| Crystal | Space group | Method | Result |
|---|---|---|---|
| ScTi2TaO6 | R3 | ML-r²SCAN | compression modulus 199 GPa |
| Mg₂Pd₄CdAg | Pbam | ML-r²SCAN | E_f -0.52 eV per atom |